Machine-learning estimates, not calculations

Formula & Symmetry & Case & Theory & Migration barrier [eV] \\
\hline
SiC & P63mc, no. 186 & interstitial vanadium diffusion, 4H, triply positive & ML-predicted HSE06 hybrid DFT & 2.68 \\
Hf0.5Zr0.5O2 in hafnia's polar orthorhombic form, with Hf and Zr in alternate (001) planes & - & Cr atom at an interstitial site, q = +3 & surrogate HSE06 & 2.73 \\